{"compound": "orthorhombic Cs2Y2SnS6", "space_group": "Pnma", "method": "ML-r2SCAN+rVV10", "VB1–VB2 splitting [eV]": 0.002}
{"compound": "orthorhombic ZrRu4Al3", "space_group": "Immm", "method": "ML-r2SCAN", "N(EF) [per eV per atom]": 0.704}
{"compound": "orthorhombic Mo2WSeO12", "space_group": "Pnma", "method": "ML-r2SCAN shifted to the HSE06 gap", "estimated absorption threshold measured from the band-gap energy [eV]": 0.387}
{"compound": "Li5ZnCu7Si3", "space_group": "P-3m1", "method": "ML-r2SCAN", "reflectivity at 550 nm [%]": 38.3}
{"compound": "Ti4Au4C3", "space_group": "R-3m", "method": "ML-r2SCAN", "plasma frequency along the direction where it is lowest [eV]": 2.12}
{"compound": "Pd2VAl", "space_group": "I4/mmm", "method": "ML-r2SCAN", "interband part of Im ε(ω) at a photon energy of 3 eV": 15.6}
{"compound": "cubic CaGe3", "space_group": "Pm-3m", "method": "ML-r2SCAN", "lowest bulk plasmon energy [eV]": 14.8}
{"compound": "HfCoRu2", "space_group": "R-3m", "method": "ML-r2SCAN", "density of states at the Fermi level with spin-orbit coupling [per eV per atom]": 0.82}